Surrogate-model predictions

| Compound | Symmetry | Case | Functional | Remark | Result |
|---|---|---|---|---|---|
| ordered Hf0.5Zr0.5O2 | Pc | hafnium divacancy (Va_Hf–Va_Hf), an ordered alloy | ML-predicted HSE | shallow levels aren't counted | (-4/-3) level relative to the valence band maximum 2.1 eV |
| hexagonal La2O3 | - | carbon-chlorine pair (C_i–Cl_i) | ML-estimated HSE | shallow levels aren't counted | (+3/+5) level relative to the valence band maximum 1.86 eV |
| β-Si3N4 | - | manganese-zirconium pair (Mn_Si–Zr_Si) | surrogate HSE | shallow levels aren't counted | (-3/-2) level relative to the valence band maximum 5.37 eV |
| 4H-SiC | - | sodium-nitrogen pair (Na_Si–N_i) | ML-estimated HSE | shallow levels aren't counted | (-2/-1) level relative to the valence band maximum 1.82 eV |
| CaF2 | Fm-3m | aluminum-indium pair (Al_Ca–In_Ca) | surrogate HSE | shallow levels aren't counted | (-2/-1) level relative to the valence band maximum 9.06 eV |
| alpha-Al2O3 | - | manganese-phosphorus pair (Mn_Al–P_O) | ML-predicted HSE | shallow levels aren't counted | (+1/+2) level relative to the valence band maximum 2.11 eV |
| zinc-blende InP | F-43m | arsenic-gallium pair (As_In–Ga_P) | surrogate HSE | shallow levels aren't counted | (0/+1) level relative to the valence band maximum 0.43 eV |
| zinc-blende GaAs | F-43m | Li on Ga's site next to Sn on Ga's site | surrogate HSE | shallow levels aren't counted | acceptor ionization energy (-1/0) 0.05 eV |
| monoclinic HfO2 | P21/c | tantalum-cobalt pair (Ta_Hf–Co_i) | estimated HSE | shallow levels aren't counted | (-2/-1) level relative to the valence band maximum 5.41 eV |
| cubic Sc2O3 | Ia-3 | phosphorus-strontium pair (P_O–Sr_Sc) | surrogate HSE | shallow levels aren't counted | (0/+2) level relative to the valence band maximum 2.7 eV |
| zircon (ZrSiO4) | - | calcium-vacancy pair (Ca_Zr–Va_O) | ML-estimated HSE | shallow levels aren't counted | (0/+2) level relative to the valence band maximum 0.46 eV |
| diamond (C) | - | silicon-tin pair (Si_C–Sn_C) | ML-predicted HSE | shallow levels aren't counted | (0/+1) level relative to the valence band maximum 1.18 eV |
| α-quartz SiO2 | - | arsenic-hydrogen pair (As_O–H_i) | ML-HSE | shallow levels aren't counted | (-2/0) level relative to the valence band maximum 6.9 eV |
| zinc-blende SiGe | F-43m | B on Si's site next to W on Si's site, an ordered alloy | ML-predicted HSE | shallow levels aren't counted | (0/+1) level relative to the valence band maximum 0.5 eV |
| 2H-WSe2 | - | antimony-titanium pair (Sb_W–Ti_W) | surrogate HSE | shallow levels aren't counted | acceptor ionization energy (-1/0) 0.11 eV |
| wurtzite AlN | P63mc | carbon-vacancy pair (C_Al–Va_N) | ML-predicted HSE | shallow levels aren't counted | (-2/-1) level relative to the valence band maximum 4.51 eV |